At the ML-HSE06 hybrid DFT level, Ba2FeHfO6 (space group Amm2) shows an estimated energy band gap of 0.78 eV. According to ML-r2SCAN+rVV10 with HSE06 band edges, the cubic AlAs(110)/orthorhombic Y3TaO7(010) interface, fit 2 has a VBM of AlAs relative to Y3TaO7 of 2.03 eV. According to ML-r2SCAN+rVV10, Fe2GaNb3 (space group P63/mmc, No. 194) has a bulk modulus B of 173 GPa. At the ML-r2SCAN+rVV10 with HSE06 band edges level, N on Se's site in GdAg3Se3 (space group R-3) (in the growth that favours it most) (remark: further charges may be stable) shows an energy of defect formation with the Fermi level at the gap centre of 3.39 eV. According to ML-HSE06 hybrid DFT, amorphous Si65Sc25La6Y4 oxide (remark: a learned potential made the glass) has an estimated gap with tail states of 5.71 eV. At the ML-HSE06 hybrid DFT level, Ga3NP2 (space group I-4m2, No. 119) shows a heat of formation of -0.37 eV atom⁻¹. According to ML-r2SCAN meta-GGA, PdZrGe (space group F-43m) (at 300 K) has a lattice thermal conductivity κ_pure of isotopically pure material of 18.4 W/(m·K). At the ML-r2SCAN meta-GGA level, a neutral Cu vacancy in RbCu5S3 (space group Cmcm) (Cu-rich) shows an energy of formation of -0.22 eV.